Estimated by a model fitted to DFT

Crystal  Method  Work of interfacial separation [J/m2]
cubic pyrochlore Ca₂Ta₂O₇(100)/orthorhombic Ag₂O₃(010) junction  estimated r²SCAN+rVV10  1.4